Values estimated by a neural network for real and hypothetical materials:

Q: What does ML-r²SCAN give for WNa₃O₄F [#62]?
A: The Poisson's ratio is 0.28.

Task: estimate the ML-r2SCAN+rVV10 result for C₁₀H₁₀Br₂Cu₂Sb₂ [#194].
Answer: Poisson's ratio 0.33

Task: estimate the ML-r²SCAN result for RuAgF₅ [#15].
Answer: Poisson's ratio 0.32

Task: estimate the ML-r²SCAN result for CaLaSi₂Pt₂ [#187].
Answer: Poisson's ratio 0.33

Task: estimate the ML-r2SCAN+rVV10 result for Bi₃CuBa₂ [#25].
Answer: Poisson's ratio 0.37

Q: What does ML-r²SCAN give for NiS3O9 [Cc]?
A: The Poisson's ratio is 0.28.

Q: What does ML-r2SCAN+rVV10 give for N₁₆H₂₀NiO₁₀ [#2]?
A: The Poisson's ratio is 0.32.

Q: What does ML-r²SCAN give for Os₁₇Zr₅₄ [#71]?
A: The Poisson's ratio is 0.34.

Task: estimate the ML-r²SCAN result for Mg₃CoLu₂ [#194].
Answer: Poisson's ratio 0.28

Q: What does ML-r2SCAN+rVV10 give for NaBiSe2 [R-3m]?
A: The Poisson's ratio is 0.24.

Q: What does ML-r2SCAN+U give for SrZnTi₈V₁₂O₄₈ [#148]?
A: The Poisson's ratio is 0.22.

Q: What does ML-r²SCAN give for Au₁₂Hf₂ErY [#187]?
A: The Poisson's ratio is 0.38.

Q: What does ML-r²SCAN give for CuIr₉Mg₂ [#123]?
A: The Poisson's ratio is 0.31.

Q: What does ML-r²SCAN give for GaRu₂P [#225]?
A: The Poisson's ratio is 0.34.

Task: estimate the ML-r²SCAN result for RuGa₂FeCa [#119].
Answer: Poisson's ratio 0.31

Task: estimate the ML-r²SCAN result for Cr₈W₂Y [#12].
Answer: Poisson's ratio 0.20